# Values estimated by a neural network (not first-principles results)

Calculations on AgCa2Co2F18Hg (space group I222) with ML-r2SCAN+U yield an estimated band gap of 0.80 eV.